Machine-learning estimates, not calculations

crystal; method; remark; result
P63mc CdS(10-10) on F-43m YNiBi(100); ML-predicted r2SCAN+rVV10; -; work of separation (WoS) 1.2 J m⁻²
cubic YZn (110) deposited on cubic ZrN (100); ML-predicted r2SCAN+rVV10; -; work of separation (WoS) 1.99 J m⁻²
cubic Cu₃Au (100) deposited on cubic GaP (100); ML-predicted r2SCAN+rVV10; this method failed a lab check: work of separation; work of separation (WoS) 2.68 J m⁻²
413 MAX phase AlTi₄N₃ (0001) deposited on bcc Cr (110); ML-predicted r2SCAN+rVV10; -; work of separation (WoS) 4.52 J m⁻²
Tl(0001) on C-ended Ti3AlC(111) (antiperovskite structure); ML-predicted r2SCAN+rVV10; this method has passed no lab check, and failed one on pairs that react; interfacial cleavage energy 1.69 J m⁻²
monoclinic BiVO₄ (111̄) deposited on trigonal La₂O₃ (0001); ML-predicted r2SCAN+rVV10; -; work of separation (WoS) 0.72 J m⁻²
Fm-3m Au(111) on Cmcm CsCuO(100); ML-predicted r2SCAN+rVV10; this method failed a lab check: work of separation; work of separation (WoS) 0.86 J m⁻²
cubic ScF₃ (100) deposited on tetragonal Ba₂ZrO₄ (001); ML-predicted r2SCAN+rVV10; -; work of separation (WoS) 1.46 J m⁻²